Surrogate-model predictions

At the surrogate HSE06 level, Ti occupying one Mo site with a single Ag atom replacing Mo as its nearest neighbour in molybdenite (MoS2) in P63/mmc (remark: shallow levels aren't counted) shows a location of ε(-1/-2) above the valence band edge of 0.76 eV.
At the surrogate HSE06 level, Re at a site normally held by Hf as a nearest neighbour of the Zr_Hf substitutional defect in monoclinic HfO2 (remark: shallow levels aren't counted) shows an energy of the +1/0 transition below the conduction band bottom of 1.97 eV.
According to ML-estimated HSE06, the V_W-Na_i complex in bulk 2H-WSe2 (remark: shallow levels aren't counted) has a ε(-1/-2) measured down from the conduction band edge of 0.53 eV.
At the ML-predicted HSE06 level, strontium at a gallium site paired with a copper atom at an interstitial site in monoclinic Ga2O3 shows a binding energy (positive if they attract) (between neutral defects) of 3.94 eV.
At the surrogate HSE06 level, a nearest-neighbor pair of an extra, interstitial sodium atom and a hafnium atom occupying a zinc site in cubic ZnS (remark: shallow levels aren't counted) shows a thermodynamic charge transition level (+3/+2) from the valence band of 1.98 eV.
According to ML-estimated HSE06, an extra H atom between lattice sites and interstitial N side by side in wurtzite AlN in P63mc has a neutral-state association energy of 3.86 eV.
According to ML-estimated HSE06, the first-neighbour pair formed by N at a site normally held by O and substitutional Li on the Hf site in HfZrO4 in Pc (an ordered alloy) has a charge-conserving binding energy for Li_Hf(-3) + N_O(+1) → Li_Hf–N_O(-2) of 1.15 eV.
According to ML-HSE06, a complex of an extra, interstitial Cu atom and interstitial Si in diamond cubic Si has a binding energy (positive if they attract) (between neutral defects) of 1.43 eV.
At the surrogate HSE06 level, the nearest-neighbour configuration of Ga occupying one Sn site and substitutional Mn on the Sn site in litharge-type SnO (remark: shallow levels aren't counted) shows a ε(0/-1) above the valence band maximum of 0.51 eV.
At the ML-predicted HSE06 level, a complex of Lu in place of one Hf atom and the Si vacancy in hafnon, HfSiO4 (remark: shallow levels aren't counted) shows a transition level below conduction band (0/-1) of 6.23 eV.
At the ML-estimated HSE06 level, the Al_Zr-V_Zr pair [-5] in tetragonal ZrO2 shows an energy barrier for diffusion (excluding formation) of 2.89 eV.
At the ML-estimated DFT-HSE06 level, vanadium at the Si position adjacent to Te at the C position in 3C-silicon carbide in F-43m, no. 216 shows a binding energy (Fermi energy at mid-gap, energy cost of separating the pair) of 1.1 eV.
At the surrogate HSE06 level, the 1NN complex of Lu substituting for Ga with a single Li interstitial in wurtzite GaN in P63mc shows a binding energy of the neutral pair of 0.1 eV.
According to ML-HSE06, the Li_i-O_i complex in α-quartz SiO2 in P3221 (remark: shallow levels aren't counted) has a ε(0/-1) − E_V of 3.18 eV.
At the ML-estimated HSE06 level, substitutional Ba on the In site as a nearest neighbour of one Fe atom in an interstitial position in zinc-blende InP shows a binding energy with pair and constituents neutral of 1.25 eV.
At the ML-HSE06 level, a nearest-neighbor pair of P at a Ga site and substitutional Li on the In sublattice in In0.5Ga0.5As, with In and Ga in alternate (001) planes (the real alloy is mostly random) shows a binding energy (positive if they attract) (between neutral defects) of 1.97 eV.